Approximate values from a learned model for materials that may not exist

When Sc4Ti6Nb6O33 [R-3, No. 148] is calculated with ML-r2SCAN, the electron band mass is 4.3 m0. We ran ML-r2SCAN on LiTl(NO3)2 [C2/c, No. 15] and found that its electron band mass is 3.4 m0. We ran ML-r2SCAN+rVV10 on Mg3ZnTe4 [P-43m, No. 215] and found that its electron band mass is 0.206 m0. We ran ML-r2SCAN on BaRuF6 [I-4m2, No. 119] and found that its electron band mass is 26.1 m0. When Rb2RuBr6 [Ama2, No. 40] is calculated with ML-r2SCAN, the electron band mass is 8.4 m0. We ran ML-r2SCAN+U on ZnCrP2O7 [P21/c] and found that its electron band mass is 7.8 m0. When Cs6Ti2ReCl15F3 [P1, No. 1] is calculated with ML-r2SCAN+rVV10, the electron band mass is 32 m0. We ran ML-r2SCAN on La5Nb2Ge2N2O13 [P-1] and found that its electron band mass is 4.4 m0.